Estimates, from a fitted model

Product: Y3AsCl2O14
ML-estimated shear modulus μ: 33.1 GPa
Product: Ti2AlC0.3N0.7
ML-estimated shear modulus μ: 118 GPa